Estimates, from a fitted model

What's the ML-estimated thermal conductivity of GdMg2Sb2? It's 17 W/m·K.